Surrogate-model predictions

NaRhO₂ (0001)/tetragonal BaTiO₃ (110) junction by ML-r²SCAN+rVV10 -> work of separation 0.86 J/m²
Sn (110)/SnF₄ (001) junction by ML-r²SCAN+rVV10 (remark: this method failed a lab check: work of separation) -> work of separation 0.47 J/m²